Approximate values from a learned model for materials that may not exist (not first-principles results):

1. AlOs/ZrO2 interface, with 2 O/nm² at the interface: ML-r²SCAN (remark: a learned potential made the glass; this method failed a lab check) eWF 4.02 eV
2. Ag2BeSnS4 (I-4), F on Ag's site, in the growth that favours it most: ML-r2SCAN with HSE06 band edges (remark: further charges may be stable) energy of defect formation with the Fermi level at the gap centre 1.75 eV
3. RhTe2 on ZnO(000-1): ML-r²SCAN interfacial energy σ 1.20 J/m²
4. magnesium gallium carbide MgGa2C2 (P-3m1, no. 164), interstitial C (C_{i}): ML-HSE06 (remark: further charges may be stable) (1+/0) thermodynamic transition level above the valence band edge 0.83 eV
5. Fm-3m SrF2(110) on Cc Cu2GeSe3(010): ML-r2SCAN+rVV10 with HSE06 band edges Ev(film) - Ev(substrate) -5.24 eV
6. Li6O4 (C2/m, no. 12): ML-r²SCAN effective hole mass 2.73 m_0
7. Sc6Ir2In intermetallic (Immm, no. 71): ML-r²SCAN plasma frequency 1.55 eV
8. Cs4FeWO8 (P21/m), (210) surface, from the bulk band edges: ML-HSE06 valence band maximum below the vacuum level 5.45 eV
9. cubic TmIn3(110) on top of cubic BAs(111)B: ML-r2SCAN+rVV10 with HSE06 band edges (remark: this method failed a lab check; 4f levels left out) Schottky barrier to the conduction band 1.37 eV
10. CGeTm3 (Pmm2, no. 25), (010)-oriented surface: ML-PBEsol work function φ 3.35 eV
11. BaCa2LaMn intermetallic (P4/mmm, no. 123): ML-r²SCAN E_f 0.13 eV atom⁻¹
12. tetragonal Sn(100) on top of cubic BaS(100): ML-r2SCAN+rVV10 with HSE06 band edges (remark: this method failed a lab check) Schottky barrier to the conduction band 0.94 eV
13. Nb2Co2Pd (P4/mbm), (221) surface: ML-r²SCAN surface energy σ 2.44 J/m²
14. Ca2TaFeMo2 intermetallic (Pnnm, no. 58), (011)-oriented surface: ML-r2SCAN+rVV10 work function φ 2.79 eV
15. CuGa3Sb2Te2 (P-4m2), (001) surface: an ML model of the study of adsorption in HSE06+D4 (starting from r2SCAN's structures) hydrogen adsorption energy E_ads at the HSE06-D4 level 1.30 eV
16. Mn2FePt9 (Pm): ML-PBEsol with spin–orbit coupling bulk resistivity at room temperature 28.5 μΩ·cm
17. gallium aluminum oxide Ga3Al3O8 (R3m, no. 160): ML-r²SCAN ε_inf 3.65
18. lithium strontium selenide Li4SrSe3 (R-3m, no. 166): ML-r2SCAN+rVV10 estimated band gap 3.08 eV
19. sodium strontium cadmium arsenide Na2SrCdAs2 (Pmc21, no. 26), (110)-oriented surface: ML-r2SCAN+rVV10 surface energy σ 0.69 J/m²
20. As3In5P2 (Cmc21, no. 36), In–As antisite pair, charge: 0: ML-r2SCAN+rVV10 formation energy of a pair of neighbouring anti-site defects 2.40 eV
21. NaZnF3 (Imma): ML-r2SCAN+U E_f -2.78 eV atom⁻¹
22. melt-quenched amorphous Se0.59As0.3Sb0.11: ML-HSE06 (remark: a learned potential made the glass) estimated electronic gap not counting tail states 2.07 eV
23. 1L-WSe2 in contact with NiSi2(110): ML-r2SCAN+rVV10 with HSE06 band edges (remark: this method failed a lab check) Schottky barrier to the conduction band 1.22 eV
24. yttrium (P63/mmc, no. 194), neutral Y vacancy (V_{Y}), under yttrium-rich conditions: ML-r²SCAN E_form 1.99 eV
25. Ag4ZnGe2S7 (Cc), Ag and Zn on each other's sites, charge: 0: ML-r²SCAN formation energy of a pair of neighbouring anti-site defects 0.24 eV
26. Al16Ge8S7Te (I-4, no. 82): ML-DD-RSH-CAM with spin-orbit coupling estimated band gap 1.75 eV
27. CaSnxTi1−xO3 (x = 0.25)/LaAlxY1−xO3 (x = 0.5), strained to SrTiO3 (001): an ML model of a dielectric-dependent hybrid with spin–orbit coupling (remark: this method failed a lab check) Ec(second layer) - Ec(first layer) 2.75 eV
28. iron(II) oxide (Cmcm, no. 63), (010)-oriented surface: an ML model of the study of adsorption in HSE06 (starting from r2SCAN's structures) E_ads(S) from HSE06 -0.23 eV
29. SrZrO3/KSbO3 on SrHf0.5Sn0.5O3(001): an ML model of a dielectric-dependent hybrid with spin–orbit coupling (remark: this method failed a lab check) Ev(first layer) - Ev(second layer) -0.27 eV
30. Pmc21 ScAlN2(110) [wurtzite (10-10)] on Pm-3m BaSnO3(110), fit 2: ML-r2SCAN+rVV10 with HSE06 band edges Ev(film) - Ev(substrate) 2.06 eV
31. barium gold tin germanide BaAuSn2Ge (I4mm, no. 107), (110)-oriented surface: ML-PBEsol surface energy σ 0.65 J/m²
32. TaCuAs (P4/nmm): ML-r²SCAN E_f -0.23 eV atom⁻¹